formula	symmetry	method	result
Mn-Ni-Ga compound Mn6NiGa2	Pn-3m, #224	ML-DFT (r2SCAN)	figure of merit ρ0λ 18.1 ×10⁻¹⁶ Ω m²
NaNpAs2 (sodium neptunium arsenide)	R-3m, #166	ML-r²SCAN+rVV10	gap to the next-higher conduction band 0.16 eV
C15H13ClN4O	P-1, #2	ML-hybrid DFT (HSE06)	sub-gap reflectivity R 0.070
Sc3Bi2Se (scandium bismuth selenide)	Immm, #71	ML-DFT (r2SCAN)	reflection dip wavelength λ_dip 579 nm